We used a machine-learned model to estimate what the named method would give for every value below; these are not calculations or measurements. Some random noise has been added.

For the complex binding energy (positive = bound) for neutral defects of $\mathrm{Br_{C}}$–$\mathrm{N_{C}}$ in zinc-blende SiC, estimated HSE06 yields about 1.48 eV.
With estimated HSE06, the E_bind (positive means attraction) for neutral defects for a vanadium interstitial defect complexed with substitutional H on the O site in A-lanthana is 2.0 eV.
We consider substitutional antimony in the interfacial region of Ir/Si(111) (remark: an idealized interface), for which the estimated r2SCAN bulk-to-interface segregation energy is -1.0 eV.
Density functional theory with estimated HSE06 puts the E_bind for neutral defects (energy cost of separating the pair) for a cobalt interstitial next to beryllium at a substitutional site in diamond cubic Si at 1.9 eV.
Based on estimated r2SCAN+rVV10, the work of adhesion (energy per area to part the interface into relaxed surfaces, leaving the impurity where the energy is lower) for CuPd(110) deposited over carbon at a coverage of 0.25 ML on bixbyite-type In$_2$O$_3$(110) (remark: this method failed a lab check: a work of adhesion's change between two substrates) is estimated at about 2.4 J/m^2.
For an extra niobium atom between lattice sites at an interface site in the Ca$_5$Si$_3$/Ge(111) stack (remark: an idealized interface), we find the estimated r2SCAN segregation energy (best interface site versus semiconductor bulk, negative values favour pile-up) to be about -1.19 eV.
Estimated HSE06 predicts the pairing energy (neutral defects, > 0 is attractive) for substitutional In adjacent to a Pt interstitial defect in diamond-cubic Ge (Fd-3m, #227) to be about 0.9 eV.
The minimum segregation energy (interface minus semiconductor interior, at the most favourable site) for the Rh$_2$Sb/Si(110) interface with zinc on a host lattice site (remark: an idealized interface), according to estimated r2SCAN, is about -1.55 eV.
For reference, the estimated HSE06 pairing energy for neutral defects (positive = bound) for B on a lattice site next to La on a lattice site in elemental silicon is about 1.3 eV.
The short answer is that the estimated HSE06 pair binding energy (energy of the isolated neutral defects minus that of the neutral pair) for 1L-MoTe$_2$ containing the Zr_Te substitutional defect and hydrogen substituting for Mo as nearest neighbours is 3.1 eV.
Based on estimated r2SCAN+rVV10, the relaxed adhesion energy (work per area to split the interface, minimized over which surface keeps the impurity) for the interface between Re(0001) and TaN-terminated ε-TaN-type TaN(11-21) containing an amount of chlorine equivalent to 0.81 ML (remark: this method has passed no lab check, and failed one on pairs that react) is estimated at about 2.0 J/m^2.
